Surrogate-model predictions

Q: What does surrogate HSE give for C_N–Lu_Ga in wurtzite gallium nitride [P63mc]?
A: The E_bind for neutral pair from neutral constituents (energy released on pairing) is 0.16 eV.

Task: estimate the ML-estimated HSE result for Al_Hf–O_Hf in monoclinic hafnium oxide [P21/c].
Answer: E_bind for Al_Hf (q = -1) + O_Hf (q = 0) -> (Al_Hf-O_Hf) (q = -1) (energy released on pairing) 0.68 eV